Learned estimates of DFT results for known or invented materials:

With ML-r2SCAN, we obtain for Si0.56Al0.38Y0.06O1.295N0.324 glass (remark: a learned potential made the glass) a predicted E_gap (incl. tail states) of 3.71 eV.